These calculated values have been blurred a little, so none is exact

We ran approximate HSE06 hybrid DFT on Al substituting for Zr neighboring F substituting for O (AlZr–FO) in monoclinic ordered Hf₀.₅Zr₀.₅O₂ (Pc) (alloy with ordered site occupancy) (remark: the host may rearrange around Al_Zr(+1)) and found that its binding energy (positive if they attract) (Fermi level at the host's own trapped hole's level) is -0.07 eV. We ran approximate HSE06 hybrid DFT on S substituting for N neighboring the Ga vacancy (SN–VGa) in alpha-gallium mononitride (remark: S_N–v_Ga can rearrange into a lower defect) and found that its binding energy (positive if they attract) (S_N(+1) + v_Ga(-1) → S_N–v_Ga(0)) is 2.44 eV. We ran approximate HSE06 hybrid DFT on N on O's site next to N on O's site in monoclinic HfO2 (P21/c) and found that its binding energy (positive if they attract) (Fermi level at mid-gap) is 0.02 eV. When Ge substituting for Ga neighboring In substituting for Ga (GeGa–InGa) in beta-gallium sesquioxide (C2/m) is calculated with approximate HSE06 hybrid DFT, the binding energy (positive if they attract) (between neutral defects) is 0.14 eV. When N substituting for O neighboring a Li interstitial defect (N_{O}–Liᵢ) in α-quartz silicon(IV) oxide (P3₂21) is calculated with approximate HSE06 hybrid DFT, the binding energy (positive if they attract) (N_O(0) + Li_i(+1) → N_O–Li_i(+1)) is 0.12 eV. When F on O's site next to interstitial F in bixbyite In2O3 (Ia-3) is calculated with approximate HSE06 hybrid DFT (remark: F_i can rearrange into a lower defect), the binding energy (positive if they attract) (between neutral defects) is 2.13 eV. When O on F's site next to interstitial H in CaF2 (Fm-3m) is calculated with approximate HSE06 hybrid DFT (remark: the host may rearrange around O_F(+1)), the binding energy (positive if they attract) (O_F(+1) + H_i(+1) → O_F–H_i(+2)) is -0.35 eV. We ran approximate HSE06 hybrid DFT on Y substituting for Al neighboring Y substituting for Al (YAl–YAl) in corundum (aluminum(III) oxide) and found that its binding energy (positive if they attract) (Y_Al(0) + Y_Al(0) + e⁻ → Y_Al–Y_Al(-1)) is 0.31 eV. When Cl on S's site next to a vacancy of S in 2H-WS2 (P63/mmc) is calculated with approximate HSE06 hybrid DFT, the binding energy (positive if they attract) (Cl_S(+1) + v_S(0) → Cl_S–v_S(+1)) is -0.1 eV. We ran approximate HSE06 hybrid DFT on Cl on S's site next to Cl on S's site in 2H-MoS2 (P63/mmc) and found that its binding energy (positive if they attract) (Cl_S(0) + Cl_S(0) → Cl_S–Cl_S(0)) is 0.24 eV. We ran approximate HSE06 hybrid DFT on Al substituting for Si neighboring the Si vacancy (AlSi–VSi) in 4H-carborundum (remark: Al_Si–v_Si(-1) can rearrange into a lower defect; Al_Si–v_Si can rearrange into a lower defect; v_Si can rearrange into a lower defect) and found that its binding energy (positive if they attract) (Al_Si(-1) + v_Si(0) → Al_Si–v_Si(-1)) is -0.21 eV. We ran approximate HSE06 hybrid DFT on Mg substituting for B neighboring a H interstitial defect (Mg_{B}–Hᵢ) in c-boron nitride and found that its binding energy (positive if they attract) (Mg_B(-1) + H_i(-1) → Mg_B–H_i(-2)) is 0.05 eV. When Zn substituting for Sn neighboring a H interstitial defect (Zn_{Sn}–Hᵢ) in cassiterite (tin(IV) oxide) is calculated with approximate HSE06 hybrid DFT, the binding energy (positive if they attract) (Zn_Sn(-1) + H_i(+1) → Zn_Sn–H_i(0)) is 1.08 eV. We ran approximate HSE06 hybrid DFT on a substitutional Al impurity neighboring a substitutional P impurity (AlC–PC) in diamond (carbon) and found that its binding energy (positive if they attract) (Al_C(0) + P_C(+1) → Al_C–P_C(+1)) is -0.87 eV. When a substitutional Al impurity neighboring a substitutional Ga impurity (AlSi–GaSi) in elemental silicon-I is calculated with approximate HSE06 hybrid DFT, the binding energy (positive if they attract) (Fermi level at the conduction band's bottom) is -0.76 eV. We ran approximate HSE06 hybrid DFT on Te on P's site next to a vacancy of Ga in zinc-blende GaP (F-43m) (remark: v_Ga can rearrange into a lower defect) and found that its binding energy (positive if they attract) (between neutral defects) is 3.27 eV.